Estimates, from a fitted model

# ML-estimated fundamental gap [electron-volts]; ML-estimated Young's modulus [GPa]
Ti2FeSiP2O12 2.23 141
TaAg3Se3.25Te0.75 2.00 27.5
MgP2Sn 1.92 74
ZrSi0.1S1.9 1.64 70
Bi3Br4H2S3Tb 1.56 30.8
NaBi0.33In0.67Te2 1.01 34.4
KSbTe2 0.50 33.5
Bi2Cr0.97W0.03O6 1.77 72
Bi2Sr4Te 0.80 50
Ag2MgS4Sn 2.17 43.2
Cu2Se2.37S0.63Ge 1.11 70
Na1.98K0.02O2 3.10 69
Cu3NbS3.91O0.09 (P-43m, No. 215) 2.54 62
Ga4Se7Sr 2.75 55
F6SbSe2Zr 2.62 30.9
AsGaOZn 1.59 107
BiI0.71Br0.29 0.16 19.8
In0.9Ga0.1As 0.48 73
Cl3Ho2N 3.38 59
BaGa2S6Sn 2.88 52
HK3Se 3.53 28.4
O7SrTi3 1.72 161
Ca5Fe2Mo3O23Ru6 0.65 145
K0.4Rb0.6SbS2 (P2_1/c, No. 14) 2.08 23.2
C31H27FeO 3.03 13.5
CdF2H6N2 5.19 26.8
CsP2Se8Tl 1.99 19.9
Ga0.5HgIn1.5Se4 1.56 45.1
Ge0.2Sn0.8H4 5.63 13.5
CdCs2Ge3O8 4.42 63
AsCuS6 2.05 32.1
Ca4Er2Fe2Mn4O17 1.52 208